Estimated by a model fitted to DFT

Cmcm ZrSi(001) on I4/mmm NbGa3(001) by surrogate r2SCAN+rVV10 → work of interfacial separation 2.8 J/m2
CrB-type TaB(111) covered by fcc Cu(100) by surrogate r2SCAN+rVV10 → work of interfacial separation 3.7 J/m2
Os(0001) in contact with baddeleyite-structured HfO$_2$($\bar{1}$11) by surrogate r2SCAN+rVV10 (remark: this method failed a lab check: a work of adhesion's change between two substrates) → work of separation (WoS) 1.5 J/m2
Ni(111) in contact with Ta$_3$N$_5$(011) by surrogate r2SCAN+rVV10 (remark: this method failed its lab check) → work of separation (WoS) 2 J/m2
cubic ScPtSb(110) covered by cubic ZrRu(110) by surrogate r2SCAN+rVV10 (remark: this method failed a lab check: work of separation) → work of interfacial separation 3.4 J/m2
C2/c NdNbO4(22-1) on P-3m1 Sm2O2S(0001) by surrogate r2SCAN+rVV10 → work of interfacial separation 1.9 J/m2
palmierite-type Ba$_3$V$_2$O$_8$(0001) covered by hexagonal NiSb(0001) by surrogate r2SCAN+rVV10 (remark: this method failed a lab check: work of separation) → work of interfacial separation 1 J/m2
cubic Fe(110) covered by tetragonal Ta$_5$Ge$_3$(110) by surrogate r2SCAN+rVV10 → work of interfacial separation 4.3 J/m2
Cmcm ZrSi(001) on P6/mmm MgB2(10-10) by surrogate r2SCAN+rVV10 → work of interfacial separation 3.8 J/m2
tetragonal HfO$_2$(101) covered by InSe(0001) [P6$_3$/mmc] by surrogate r2SCAN+rVV10 → work of interfacial separation 0.3 J/m2
hexagonal Zr$_5$Si$_3$(10$\bar{1}$0) covered by orthorhombic SrNbO$_3$(101) by surrogate r2SCAN+rVV10 → work of interfacial separation 3 J/m2
P-3m1 PtSe2(0001) on Fm-3m PbSe(100) by surrogate r2SCAN+rVV10 (remark: this method failed a lab check: work of separation) → work of interfacial separation 0.4 J/m2
Mo(110) in contact with MgCO$_3$(10$\bar{1}$4) by surrogate r2SCAN+rVV10 (remark: this method failed a lab check: a work of adhesion's change between two substrates) → work of separation (WoS) 0.7 J/m2
β-Zr$_2$N$_2$S(0001) covered by hexagonal ZnS(10$\bar{1}$0) [4H polytype] by surrogate r2SCAN+rVV10 → work of interfacial separation 1.2 J/m2
tetragonal Ga$_2$Te$_5$(101) covered by hexagonal YCu$_5$(10$\bar{1}$0) by surrogate r2SCAN+rVV10 (remark: this method failed a lab check: work of separation) → work of interfacial separation 2.1 J/m2
Im-3m Na(110) on Cmcm MgTi2O5(023) by surrogate r2SCAN+rVV10 (remark: this method failed a lab check: work of separation) → work of interfacial separation 1 J/m2
trigonal Ti$_6$O(0001) covered by α-V$_2$C(010) by surrogate r2SCAN+rVV10 → work of interfacial separation 5.1 J/m2
Fm-3m Cu(111) on P213 PdGa(111) by surrogate r2SCAN+rVV10 → work of interfacial separation 2.9 J/m2
orthorhombic BaZnOS(001) covered by trigonal AgScSe$_2$(10$\bar{1}$0) by surrogate r2SCAN+rVV10 → work of interfacial separation 0.9 J/m2
orthorhombic RuAs$_2$(010) covered by cubic ZnSe(110) by surrogate r2SCAN+rVV10 → work of interfacial separation 1.2 J/m2
cubic BaMoO$_3$(100) covered by tetragonal Hf$_3$Te$_2$(001) by surrogate r2SCAN+rVV10 → work of interfacial separation 0.7 J/m2
fcc Cu(111) covered by trigonal Ti$_3$O(10$\bar{1}$1) by surrogate r2SCAN+rVV10 → work of interfacial separation 3.5 J/m2
orthorhombic SrBi$_2$Ta$_2$O$_9$(100) covered by half-Heusler YPtSb(110) by surrogate r2SCAN+rVV10 → work of interfacial separation 1.5 J/m2
monoclinic Ni$_3$Sn$_4$(001) covered by cubic Fe$_4$N(100) by surrogate r2SCAN+rVV10 → work of interfacial separation 3.4 J/m2